Predictions of a model fitted to DFT for real and hypothetical materials (not first-principles results):

Sc5Si3 on a H-terminated diamond(111) substrate by ML-r2SCAN with HSE06 band edges (remark: this method failed a lab check) → n-type barrier height 4.49 eV
amorphous Sn22.4Zn12.1In3.4O62 by ML-r2SCAN+rVV10 (remark: a learned potential made the glass) → mass density 6.41 g cm⁻³
Si with an amorphous Y2Mg2O5 overlayer by ML-r2SCAN with hybrid band edges (remark: a learned potential made the glass; this method failed a lab check) → electron injection barrier 1.61 eV
Sm7VSi7Ni7B3Pt [P3m1] by ML-r²SCAN → plasma frequency 2.02 eV
Zr3O [P-31c] by ML-r2SCAN+rVV10 → modulus of rigidity 68 GPa
amorphous AlGeAsSe (atomic ratio Al:Ge:As:Se = 14:15:5:66) by ML-HSE06 (remark: a learned potential made the glass) → estimated band gap excluding tail states 2.35 eV
Ni(001) on a Co-ended CoSi(111) substrate by ML-r2SCAN+rVV10 (remark: this method failed a lab check) → reversible work per unit area to separate the interface into two free surfaces 4.22 J/m^2
TiNi5Zn2 [I4/mmm] by ML-r²SCAN → plasma frequency 3.04 eV